# Predictions of a model fitted to DFT for known or invented materials

Ge₂Mg₅N₆ (C2/m) / ML-r²SCAN / effective mass of holes 1.6 m_e
B₄BeO₇(110) (Cmcm) / ML-r²SCAN / valence band maximum below the vacuum level 7.6 eV
Co₈Ni₅U₃(100) (Fmm2) / ML-r²SCAN / surface energy 2.1 J m⁻²
GaRh₂Zn₅ (Pbam) / ML-r²SCAN / incompressibility 145 GPa
Ba₅RuSi₁₂(100) (Cmmm) / an ML model of the study of adsorption in HSE06 (starting from r²SCAN's structures) / HSE06-calculated chlorine adsorption energy ΔE_Cl -2.1 eV
AgO₆SbW (P-31c), at 300 K / ML-r²SCAN / isotopically pure κ_ph 2.1 W m-1 K-1
amorphous Ta60Si20Nb20 oxide / ML-r²SCAN with HSE06's shift (remark: a learned potential made the glass; this method failed a lab check) / predicted optical band gap E_g from the Tauc plot 4.5 eV
AlCsF₆Pd(001) (Pnma), from the bulk band edges / ML-r²SCAN / valence band maximum below the vacuum level 6.2 eV